Estimated by a model fitted to DFT

surrogate r2SCAN+rVV10 gives trigonal BaMg$_2$Bi$_2$ (0001) on top of rhombohedral Al$_2$O$_3$ (0001) an ideal work of separation of 2.1 J/m2.

surrogate r2SCAN+rVV10 predicts that P21/m Ta2Se3(10-1) on I41/amd Sn(110) has an ideal work of separation of 0.5 J/m2.

surrogate r2SCAN+rVV10 predicts that Cmcm CaTi2O4(001) on Fm-3m Yb(111) has an ideal work of separation of 1.5 J/m2.

surrogate r2SCAN+rVV10 gives P212121 GeF2(101) on Pna21 BeSiN2(010) an ideal work of separation of 1.3 J/m2.

surrogate r2SCAN+rVV10 gives chalcopyrite AgGaTe$_2$ (110) on top of cubic KCl (110) an ideal work of separation of 0.4 J/m2.

surrogate r2SCAN+rVV10 predicts that body-centered tetragonal In (101) on top of MAX-phase Ti$_2$AlN (10$\bar{1}$0) has an ideal work of separation of 1.7 J/m2.

surrogate r2SCAN+rVV10 gives rhombohedral KNdTe$_2$ (0001) on top of rhombohedral RbSmO$_2$ (10$\bar{1}$4) an ideal work of separation of 0.4 J/m2.

surrogate r2SCAN+rVV10 predicts that cubic PbTe (110) on top of orthorhombic LaFeO$_3$ (100) has an ideal work of separation of 0.7 J/m2.

surrogate r2SCAN+rVV10 gives trigonal BaMg$_2$Bi$_2$ (10$\bar{1}$1) on top of tetragonal Ba$_2$PbO$_4$ (112) an ideal work of separation of 1.3 J/m2.

surrogate r2SCAN+rVV10 predicts that cubic GaN (111)A on top of tetragonal ZrO$_2$ (101) has an ideal work of separation of 2.4 J/m2.

surrogate r2SCAN+rVV10 predicts that P41212 Ti5Si4(101)/Fm-3m Tl2PtCl6(100) (remark: this method failed a lab check: work of separation) has an ideal work of separation of 1.2 J/m2.

surrogate r2SCAN+rVV10 gives fcc Ag (100) on top of cubic FeRh (100) an ideal work of separation of 3.5 J/m2.

surrogate r2SCAN+rVV10 predicts that tetragonal TiGa$_3$ (112) on top of AuCu3-type TmIn$_3$ (100) has an ideal work of separation of 2 J/m2.

surrogate r2SCAN+rVV10 gives trigonal NiTe$_2$ (0001) on top of tetragonal BaTiO$_3$ (100) (remark: this method failed a lab check: work of separation) an ideal work of separation of 0.5 J/m2.

surrogate r2SCAN+rVV10 predicts that cubic PtAl (110) on top of rhombohedral Bi (01$\bar{1}$2) has an ideal work of separation of 1.8 J/m2.

surrogate r2SCAN+rVV10 predicts that Fm-3m NbC(100) on P63mc PbI2(0001) (remark: this method failed a lab check: work of separation) has an ideal work of separation of 0.4 J/m2.